Machine-learning estimates, not calculations

compound & space group & system & method & remark & result \\
\hline
ferroelectric orthorhombic hafnia & - & H_{i}–Ag_{Hf} complex & estimated HSE06 & shallow levels aren't counted & (2+/+) double donor level above the valence band 0.35 eV \\
4H-silicon carbide & - & V_{C}-mediated Sc_{C} diffusion, 3+ charge state & ML-predicted r2SCAN & - & migration barrier 4.62 eV \\
diamond cubic Si & Fd-3m & Mn on Si's site next to interstitial Fe & surrogate HSE06 & shallow levels aren't counted & (+/0) donor level above the valence band 0.73 eV \\
monoclinic ZrO2 & P21/c & Ge on Zr's site next to P on O's site & ML-HSE06 & shallow levels aren't counted & (-/3-) transition level above the valence band 4.42 eV \\